Machine-learning estimates, not calculations

surrogate HSE06 predicts that Hf replacing a Ga atom next to an I atom occupying a N site in wurtzite GaN (P63mc) has a binding energy when E_F lies at the conduction band's bottom of 0.21 eV.
ML-estimated HSE06 gives Na substituting for Zr next to a F interstitial in monoclinic ZrO2 (P21/c) a binding energy (attraction positive) for Na_Zr(-3) + F_i(-1) → Na_Zr–F_i(-4) of 0.05 eV.
ML-estimated HSE06 gives a N vacancy next to an extra, interstitial Li atom in beta-Si3N4 (remark: shallow levels aren't counted) a -1/-2 charge-state transition energy above the VBM of 4.81 eV.
ML-HSE06 gives a Lu atom occupying a La site next to an O interstitial in hexagonal La2O3 (P-3m1) (remark: shallow levels aren't counted) a +1/0 level relative to the VBM of 0.66 eV.
ML-predicted HSE06 gives rhenium substituting for silicon next to sulfur replacing a nitrogen atom in sinoite (Si2N2O) (remark: shallow levels aren't counted) a location of ε(+3/+2) above the valence band edge of 0.25 eV.
ML-estimated HSE06 gives F on Te's site next to F on Te's site in ZnTe (F-43m) (remark: shallow levels aren't counted) a thermodynamic 0/-2 level above the valence band of 1.94 eV.
ML-predicted HSE06 gives an interstitial H atom next to interstitial Na in monoclinic Ga2O3 a reaction energy gain for H_i(+1) + Na_i(+1) → H_i–Na_i(+2) of -0.22 eV.
ML-estimated HSE06 predicts that Zn on the Si sublattice directly beside the Mn_i defect in diamond cubic Si (Fd-3m) has a binding energy of the complex formed via Zn_Si(-1) + Mn_i(+2) → Zn_Si–Mn_i(+1) of 2.03 eV.